Machine-learning estimates, not calculations

Crystal & Case & Functional & Result \\
\hline
fluorite-type CoSi2 & Cu_Si bound to a nearest-neighbour Si vacancy & ML-predicted r2SCAN & kinetic barrier to long-range diffusion 1.68 eV \\
m-HfO2 & interstitial F beside substitutional Mo on the Hf sublattice & estimated HSE06 & association energy for Mo_Hf(+2) + F_i(-1) → Mo_Hf–F_i(+1) 0.6 eV \\